Surrogate-model predictions

At the ML-predicted r²SCAN+rVV10 level, a film of Li (100) on RuAl2 (001) (remark: this method failed a lab check: work of separation) shows an interface separation energy of 1.72 J/m².

At the ML-predicted r²SCAN+rVV10 level, P21/c MoO2(10-1) on Pnma SrCaSi(001) (remark: this method failed a lab check: work of separation) shows an interface separation energy of 2.04 J/m².